ML-r2SCAN+rVV10 predicts that monoclinic zinc chloride has a valence-band density-of-states effective mass of 5.2 m0.
ML-r2SCAN+rVV10 gives MgBr₆ in C2/m, #12 a valence-band density-of-states effective mass of 4.3 m0.
ML-HSE06+SOC predicts that InY₄N₅ in F4̄3m, #216 has a valence-band density-of-states effective mass of 2.96 m0.
ML-r2SCAN gives Nb₄PbO₁₁ in R32, #155 a valence-band density-of-states effective mass of 6.3 m0.
ML-r2SCAN predicts that WBa₂O₅ in C2/c, #15 has a valence-band density-of-states effective mass of 7.4 m0.
ML-r2SCAN+U+rVV10 gives Pb₆Mn₅Mg₄I₂₄Br₁₂ in P4̄m2, #115 a valence-band density-of-states effective mass of 1.93 m0.
ML-r2SCAN+rVV10 predicts that C₄H₁₄N₁₂O₂ in P2₁/c, #14 has a valence-band density-of-states effective mass of 8.9 m0.
ML-r2SCAN+rVV10 predicts that PaO₂Br in P4̄2m, #111 has a valence-band density-of-states effective mass of 3.25 m0.
ML-r2SCAN predicts that Al₃₅O₃N₃₃ in P3m1, #156 has a valence-band density-of-states effective mass of 4.8 m0.
ML-r2SCAN+rVV10 gives C₂₀H₁₉PbO₄S in P1, #1 a valence-band density-of-states effective mass of 7.6 m0.
ML-r2SCAN+rVV10 predicts that MgSnAs2 in I-42d has a valence-band density-of-states effective mass of 0.87 m0.
ML-r2SCAN+rVV10 predicts that Na2LaYS4 in P2/m has a valence-band density-of-states effective mass of 2.59 m0.
ML-r2SCAN+rVV10 gives Ag₂CsFrS₂ in C2/m, #12 a valence-band density-of-states effective mass of 1.83 m0.
ML-r2SCAN predicts that Y3Ga5O12 in Ia-3d has a valence-band density-of-states effective mass of 10.9 m0.
ML-r2SCAN predicts that RhSiS in P2₁, #4 has a valence-band density-of-states effective mass of 1.71 m0.
ML-r2SCAN gives PbRb₂KF₈ in P2/m, #10 a valence-band density-of-states effective mass of 19.0 m0.
ML-r2SCAN gives lithium hexafluoroarsenate in C2/m, #12 a valence-band density-of-states effective mass of 13.4 m0.
ML-r2SCAN+rVV10 gives potassium tetrachlorogallate in Pnna, #52 a valence-band density-of-states effective mass of 7.8 m0.
ML-r2SCAN gives CrAlS₃ in Pnma, #62 a valence-band density-of-states effective mass of 4.1 m0.
ML-r2SCAN+U predicts that K2MnF4 in I4/mmm has a valence-band density-of-states effective mass of 21.9 m0.
ML-r2SCAN predicts that CaSrBaO₃ in Imm2, #44 has a valence-band density-of-states effective mass of 2.84 m0.
ML-r2SCAN+U predicts that VZrNaO₅ in C2/c, #15 has a valence-band density-of-states effective mass of 5.4 m0.
ML-r2SCAN+U+rVV10 gives Ti₂MgF₁₂ in P1̄, #2 a valence-band density-of-states effective mass of 15.1 m0.
ML-r2SCAN+rVV10 gives SnSe₂O₅ in C2/c, #15 a valence-band density-of-states effective mass of 4.0 m0.